Estimates for ideal, clean interfaces

{"formula": "Pt6Si5(001)/CaAgP(0001) interface", "xc": "ML-predicted r2SCAN+rVV10", "remark": "this method failed a lab check: work of separation", "work of interfacial separation [J m-2]": 1.6}